ML-DFT (r2SCAN) gives Hf2MnCo2 (space group F222) a formation energy from the elements of -0.21 eV per atom.
ML-revTPSS gives ScOsSi3 (space group Cmmm) a formation energy from the elements of -0.52 eV per atom.
ML-r2SCAN+rVV10 with HSE06 band edges gives Nb4O5 (100)/Sb2S3 (100) (remark: this method failed a lab check) an electron barrier height of 0.73 eV.
ML-DFT (r2SCAN) predicts that K2SbF5 (potassium pentafluoroantimonate) (space group Cmcm) (remark: without LO-TO splitting) has an ω_max(Γ) of 532 cm-1.
an ML model of the study of a defect (r2SCAN+rVV10, against HSE06's band edges) gives interstitial Cl (Cl_i) in Cs2O2 (caesium peroxide) (space group Immm) (remark: further charges may be stable) a formation energy of the defect with the Fermi level at mid-gap, under growth conditions that favour it of 1.43 eV.
ML-r2SCAN+rVV10 gives Sc2HfS5 (space group C2/m) a formation energy from the elements of -2.05 eV per atom.
ML-r2SCAN+rVV10 gives amorphous As21Ge22Se57 (remark: a learned potential made the glass) a density ρ of 4.32 g/cm3.
ML-r2SCAN+rVV10 gives the Rh (111)/TaSi2 (10−11) interface (remark: this method failed a lab check) a work of separation W_sep of 4.79 J/m2.
ML-hybrid DFT (HSE06) predicts that a substitutional F impurity at the O site (FO) in orthorhombic scandium(III) molybdate (remark: further charges may be stable) has a charge-state transition level (+/0) referenced to the VBM of 4.09 eV.
ML-r2SCAN+rVV10 gives a neutral Se vacancy in BaAgScSe3 (space group Pnma) (Se-rich) a ΔEf of 2.36 eV.
ML-r2SCAN+rVV10 predicts that a neutral Ca vacancy (VCa) in SrCaSn (space group Pnma) (at the Ca-rich extreme) has a ΔEf of 2.54 eV.
ML-r2SCAN+rVV10 with HSE06 band edges gives a Sn vacancy (VSn) in MgSnAsN (space group I2_12_12_1) (growth conditions giving the lowest defect formation energy) (remark: further charges may be stable) an E_form (EF at midgap) of 2.89 eV.